Rough figures, taken from calculations and perturbed at random.

As for a PbO/ZrNBr heterobilayer (remark: this method failed a lab check: barrier for holes), the barrier height for holes going from ZrNBr to PbO with approximate r2SCAN+rVV10 with HSE06 band edges comes out at about -1.49 eV.
For a N_O-N_O pair in cubic yttria (Ia-3, #206), the approximate HSE06 hybrid DFT complex binding energy (neutral pair from neutral constituents, isolated defects minus complex) is 1.13 eV.
For interstitial N (N_i) diffusion in bulk 2H-tungsten diselenide (neutral charge state, unpaired electrons: 1), approximate r2SCAN meta-GGA gives the activation barrier for 3D migration (upper bound) as 3.4 eV.
At the approximate HSE06 hybrid DFT level, the (+/0) defect level above the top of the valence band for a Si_La-Sr_La pair in hexagonal lanthana is about 0.5 eV.
With approximate HSE06 hybrid DFT, the complex binding energy (neutral pair from neutral constituents, isolated defects minus complex) for Mg on Hf's site next to Y on Hf's site in HfZrO4 (Pc, an ordered alloy) (remark: Mg_Hf–Y_Hf can rearrange into a lower defect; the host may rearrange around Mg_Hf(0)) is 1.42 eV.
The entry for Fe in place of Al or Ga at the interface of AlAs on GaAs(001) (1.56×10¹⁴ per cm²) records the approximate HSE06 hybrid DFT segregation energy E_seg from the GaAs interior as about 0.0 eV.
When a Si_Al-Zn_Al pair in aluminum nitride is treated with approximate r2SCAN meta-GGA, the complex binding energy (Si_Al^{+} + Zn_Al^{-} → (Si_Al-Zn_Al)^{0}, isolated defects minus complex) is 0.77 eV.
The approximate r2SCAN+rVV10 with HSE06 band edges result for the n-SBH of a film of Mo2C(010) (Pbcn) on CdS(110) (F-43m) (remark: this method failed a lab check: a barrier's change between two metals on one substrate) is -0.17 eV.
